Surrogate-model predictions

Task: estimate the ML-estimated r²SCAN+rVV10 result for Hf$_3$Si$_2$(111)/silver chloride (100) (remark: this method failed a lab check: work of separation).
Answer: work of separation per unit area 2.1 J/m²

Task: estimate the ML-estimated r²SCAN+rVV10 result for I4/mmm Gd2BiO2(101) on P6/mmm TiB2(10-12).
Answer: work of separation per unit area 2.4 J/m²

Task: estimate the ML-estimated r²SCAN+rVV10 result for hexagonal cobalt(0001)/indium nitride (0001)B (remark: this method failed a lab check: work of separation).
Answer: work of separation per unit area 3.2 J/m²

Q: What does ML-estimated r²SCAN+rVV10 give for hafnium(0001)/ScPd$_3$(110)?
A: The work of separation per unit area is 4.7 J/m².

Task: estimate the ML-estimated r²SCAN+rVV10 result for Nb$_5$Te$_4$(110)/β-W(100).
Answer: work of separation per unit area 2.5 J/m²

Q: What does ML-estimated r²SCAN+rVV10 give for Pnnm Ti2Se(010) on Im-3m Ta(100)?
A: The work of separation per unit area is 3.7 J/m².

Q: What does ML-estimated r²SCAN+rVV10 give for P6/mmm ZrB2(10-11) on I4/mcm Zr2Ni(211)?
A: The work of separation per unit area is 3.9 J/m².

Task: estimate the ML-estimated r²SCAN+rVV10 result for P63/mmc Ti3SiC2(0001) on R-3m Ca2Pt3O8(0001) (remark: this method failed a lab check: work of separation).
Answer: work of separation per unit area 7.7 J/m²

Task: estimate the ML-estimated r²SCAN+rVV10 result for LaPd$_3$(100)/tantalum disulfide (0001).
Answer: work of separation per unit area 2.1 J/m²

Q: What does ML-estimated r²SCAN+rVV10 give for I4/mmm ZrH2(101) on I-42d AgAlSe2(103) (remark: this method failed a lab check: work of separation)?
A: The work of separation per unit area is 1.4 J/m².

Q: What does ML-estimated r²SCAN+rVV10 give for Ba$_2$ZnN$_2$(101)/Cs$_2$Se$_3$(110)?
A: The work of separation per unit area is 0.5 J/m².

Task: estimate the ML-estimated r²SCAN+rVV10 result for Zr$_2$InN(10$\bar{1}$0)/tin disulfide (0001) (remark: this method failed a lab check: work of separation).
Answer: work of separation per unit area 1.6 J/m²

Task: estimate the ML-estimated r²SCAN+rVV10 result for Ba$_2$HfS$_4$(001)/indium monoselenide (0001) (P6$_3$/mmc).
Answer: work of separation per unit area 0.3 J/m²

Q: What does ML-estimated r²SCAN+rVV10 give for a cobalt aluminide (110)/MoSi-terminated trimolybdenum silicide (001) (A15 structure) stack (remark: this method has passed no lab check, and failed one on pairs that react)?
A: The interface separation energy is 4.1 J/m².

Q: What does ML-estimated r²SCAN+rVV10 give for Pm-3m TiIr3(100) on F-43m ZnS(110) (remark: this method failed a lab check: work of separation)?
A: The work of separation per unit area is 2.6 J/m².

Q: What does ML-estimated r²SCAN+rVV10 give for Pnma SrY2O4(001) on Cmcm InBr(010)?
A: The work of separation per unit area is 0.6 J/m².

Task: estimate the ML-estimated r²SCAN+rVV10 result for Pm-3m HoHg(111) on Pm-3m YMg(100).
Answer: work of separation per unit area 2.3 J/m²

Task: estimate the ML-estimated r²SCAN+rVV10 result for Sc(0001) on LaScO3(010) (orthorhombic perovskite structure) (remark: this method failed a lab check: a work of adhesion's change between two substrates).
Answer: interface separation energy 2.1 J/m²

Task: estimate the ML-estimated r²SCAN+rVV10 result for zinc cyanamide (110)/hexagonal molybdenum disulfide (0001).
Answer: work of separation per unit area 0.3 J/m²

Q: What does ML-estimated r²SCAN+rVV10 give for a chromium(110)/potassium bromide (001) (rock salt structure) stack (remark: this method failed a lab check: a work of adhesion's change between two substrates)?
A: The interface separation energy is 0.3 J/m².

Task: estimate the ML-estimated r²SCAN+rVV10 result for thorium mononitride (111)/tantalum carbide (100).
Answer: work of separation per unit area 2.8 J/m²

Q: What does ML-estimated r²SCAN+rVV10 give for ScPt(110)/zinc fluoride (101) (remark: this method failed a lab check: work of separation)?
A: The work of separation per unit area is 1.8 J/m².

Task: estimate the ML-estimated r²SCAN+rVV10 result for potassium magnesium fluoride (110)/barium cerate (001).
Answer: work of separation per unit area 0.9 J/m²

Q: What does ML-estimated r²SCAN+rVV10 give for P6/mmm YSi2(10-11) on P-6m2 MoP(0001)?
A: The work of separation per unit area is 4 J/m².